Output of a DFT surrogate (not simulated directly).

Mg2Ta5N6 in No. 166; ML-r²SCAN; formation energy -1.23 eV/atom
PrHg(110)/hexagonal GaN(11-20) interface; ML-r2SCAN+rVV10 (remark: this method failed a lab check); W_sep 1.88 J m-2